Estimates from a network trained on simulations for real and hypothetical materials (not calculations)

## MnNi3 on 4H-SiC(000-1)
ML-r2SCAN results
γ_int: 2.08 J m-2

## diamond (111) with an IrSi overlayer
ML-r2SCAN results
γ_int: 3.32 J m-2

## AlN (10-10) with a Hf overlayer
ML-r2SCAN results
γ_int: 0.70 J m-2

## AlN (10-10) with a Ba overlayer
ML-r2SCAN results
γ_int: 1.61 J m-2

## Ge (111) with a Hf overlayer
ML-r2SCAN results
γ_int: -1.01 J m-2

## ZnTe (110) with a NiSi overlayer
ML-r2SCAN results
γ_int: 1.41 J m-2

## CoSn2 on AlGaSb2(001)
ML-r2SCAN results
γ_int: 0.59 J m-2

## Ga2AsSb (001) with an YNi3 overlayer
ML-r2SCAN results
γ_int: -0.32 J m-2

## V3B2 on InGaAs2(110)
ML-r2SCAN results
γ_int: 1.52 J m-2

## CdSe (000-1) with a RhGa overlayer
ML-r2SCAN results
γ_int: 0.96 J m-2

## CdZnTe2 (001) with a HfW2 overlayer
ML-r2SCAN results
γ_int: 0.95 J m-2

## Ti3Pd5 on 3C-SiC(001)
ML-r2SCAN results
γ_int: 1.22 J m-2

## Pt3Sn on In2AsP(110)
ML-r2SCAN results
γ_int: 0.16 J m-2

## CdS (0001) with a Sr overlayer
ML-r2SCAN results
γ_int: -4.79 J m-2

## Mo3Si on 6H-SiC(0001)
ML-r2SCAN results
γ_int: 2.26 J m-2

## Ge (111) with a TiB2 overlayer
ML-r2SCAN results
γ_int: 2.16 J m-2

## α-Ga2O3 (11-20) with a MoSi2 overlayer
ML-r2SCAN results
γ_int: -0.64 J m-2

## GaSb (110) with a CuAl overlayer
ML-r2SCAN results
γ_int: 0.99 J m-2

## GaN (0001) with a V2AlC overlayer
ML-r2SCAN results
γ_int: -0.12 J m-2

## 4H-SiC (000-1) with a Pt2Si overlayer
ML-r2SCAN results
γ_int: 1.35 J m-2

## PdSn on ZnSe(110)
ML-r2SCAN results
γ_int: 1.02 J m-2

## 3C-SiC (001) with a ScB2 overlayer
ML-r2SCAN results
γ_int: 2.34 J m-2

## AlGaN2 (0001) with a ScPd3 overlayer
ML-r2SCAN results
γ_int: 1.17 J m-2

## AlAs (110) with an Au overlayer
ML-r2SCAN results
γ_int: 0.55 J m-2